Estimates, from a fitted model

Columns: ML-estimated coefficient of thermal expansion [10⁻⁶/K]; ML-estimated characteristic Debye temperature [kelvins]; ML-estimated formation enthalpy [eV/atom]; ML-estimated bulk modulus [GPa]
SiH2: 23.9, 290, 0.06, 8.0
Bi4Co: 16.7, 125, 0.07, 44